{"compound": "LiF(100) (Fm-3m)/BaWO4(001) (I41/a) junction, coincidence cell 3", "method": "ML-r²SCAN+rVV10", "interface dipole (ID) [eV]": -0.21}
{"compound": "LaOF(101) (P4/nmm)/SrZrO3(110) (Pm-3m) junction", "method": "ML-r²SCAN+rVV10", "interface dipole (ID) [eV]": -0.25}
{"compound": "Ag2MoO4(110) (Fd-3m)/LaAlO3(10-14) (R-3c) junction", "method": "ML-r²SCAN+rVV10", "interface dipole (ID) [eV]": -0.30}
{"compound": "ZnWO4(010) (P2/c)/ZnSiO3(100) (C2/c) junction", "method": "ML-r²SCAN+rVV10", "interface dipole (ID) [eV]": 0.08}
{"compound": "Sr4P2O(001) (I4/mmm)/Y2Si2O7(110) (C2/m) junction", "method": "ML-r²SCAN+rVV10", "interface dipole (ID) [eV]": -0.39}
{"compound": "YAlO3(100) (Pnma)/GaAs(110) (F-43m) junction", "method": "ML-r²SCAN+rVV10", "interface dipole (ID) [eV]": -1.07}
{"compound": "CsCl(110) (Pm-3m)/SrCN2(01-12) (R-3m) junction", "method": "ML-r²SCAN+rVV10", "interface dipole (ID) [eV]": -0.53}
{"compound": "P6/mmm YSi2(10-10) on R-3c FeBO3(0001)", "method": "ML-r²SCAN+rVV10", "interface dipole (ID) [eV]": -1.76}
{"compound": "Ta2GaC(0001) (P63/mmc)/OsP2(101) (Pnnm) junction", "method": "ML-r²SCAN+rVV10", "interface dipole (ID) [eV]": 0.23}
{"compound": "Pnma Co2Si(100) on Fm-3m PbTe(100), fit 2", "method": "ML-r²SCAN+rVV10", "interface dipole (ID) [eV]": -0.11}
{"compound": "ZnCl2(010) (Pna21)/ThNiSn(110) (F-43m) junction", "method": "ML-r²SCAN+rVV10", "interface dipole (ID) [eV]": 1.61}
{"compound": "LaScO3(100) (Pnma)/BiTaO4(010) (Pnna) junction", "method": "ML-r²SCAN+rVV10", "interface dipole (ID) [eV]": 0.59}